Surrogate-model predictions

crystal & method & remark & work of separation [J m⁻²] \\
\hline
cementite-type Cr$_3$C(010) deposited on D8m V$_5$Si$_3$(101) & ML-estimated r²SCAN+rVV10 & - & 5.66 \\
C2/m As2Te3(201) on P4/mbm RbAlF4(111) & ML-estimated r²SCAN+rVV10 & - & 0.23 \\
fcc Pt(111) deposited on hexagonal ZnO(10$\bar{1}$0) & ML-estimated r²SCAN+rVV10 & this method failed a lab check: work of separation & 1.76 \\
MAX-phase Ti$_2$AlN(0001) deposited on cubic VN(100) & ML-estimated r²SCAN+rVV10 & - & 4.39 \\
B2 VTc(110) deposited on TaN(10$\bar{1}$0) [P$\bar{6}$2m] & ML-estimated r²SCAN+rVV10 & - & 4.57 \\
fcc Pt(111) deposited on matlockite-type PbBrF(001) & ML-estimated r²SCAN+rVV10 & this method failed a lab check: work of separation & 0.67 \\
tetragonal Ta$_2$Si(211) deposited on cubic CsH(100) & ML-estimated r²SCAN+rVV10 & this method failed a lab check: work of separation & 0.95 \\
trigonal AlPO$_4$(10$\bar{1}$0) deposited on rhombohedral CaPdF$_6$(01$\bar{1}$2) & ML-estimated r²SCAN+rVV10 & - & 0.92 \\
tetragonal TaP(101) deposited on hexagonal Sc$_5$Ge$_3$(10$\bar{1}$0) & ML-estimated r²SCAN+rVV10 & - & 3.27 \\
Rb2PtCl6(100) [Fm-3m] with a NdTe(100) [Fm-3m] overlayer & ML-estimated r²SCAN+rVV10 & this method failed a lab check: work of separation & 0.36 \\
cubic NbN(100) deposited on rhombohedral RbSmSe$_2$(0001) & ML-estimated r²SCAN+rVV10 & this method failed a lab check: work of separation & 0.27 \\
Im-3m Cr(100) on P63/mmc AuSn(10-11) & ML-estimated r²SCAN+rVV10 & - & 2.7 \\
α-MoB(001) deposited on tetragonal NbP(001) & ML-estimated r²SCAN+rVV10 & - & 4.52 \\
Cmcm NiB(110) on Pbam Ru5Si3(110) & ML-estimated r²SCAN+rVV10 & - & 4.3 \\
δ-Ni$_2$Si(001) deposited on monoclinic MoO$_2$(10$\bar{1}$) & ML-estimated r²SCAN+rVV10 & - & 1.96 \\
Immm LiC(011) on I4/mmm SrO2(001) & ML-estimated r²SCAN+rVV10 & - & 0.84 \\
cubic TiC(100) deposited on cubic V$_3$Si(100) & ML-estimated r²SCAN+rVV10 & - & 3.08 \\
cementite-type Cr$_3$C(001) deposited on cubic CoSi$_2$(110) & ML-estimated r²SCAN+rVV10 & - & 4.88 \\
I41/amd Sn(100) on Fd-3m ZnAl2O4(111) & ML-estimated r²SCAN+rVV10 & this method failed a lab check: work of separation & 1.96 \\
hexagonal Ta$_3$AlC$_2$(0001) deposited on tetragonal TiAl$_3$(112) & ML-estimated r²SCAN+rVV10 & - & 4.25 \\
bcc V(110) deposited on cubic ScS(100) & ML-estimated r²SCAN+rVV10 & - & 2.42 \\
Fd-3m MgAl2O4(100) on Pnma CsPbBr3(010) & ML-estimated r²SCAN+rVV10 & - & 1.12 \\
tetragonal WSi$_2$(101) deposited on β-Zr$_2$N$_2$S(0001) & ML-estimated r²SCAN+rVV10 & this method failed a lab check: work of separation & 2.13 \\
Pmmn RuB2(001) on P-3m1 BaMg2As2(10-11) & ML-estimated r²SCAN+rVV10 & this method failed a lab check: work of separation & 1.91 \\